Rough figures, taken from calculations and perturbed at random

alpha-quartz SiO2 [P3221], B on Si's site next to Hf on Si's site by approximate HSE06 (remark: the host may rearrange around B_Si–Hf_Si(+1)) → +1/0 ionization level above the VBM 0.65 eV
polar orthorhombic HfO2, O atom at an interstitial site beside interstitial H by approximate HSE06 → ε(+1/-1) − E_V 1.73 eV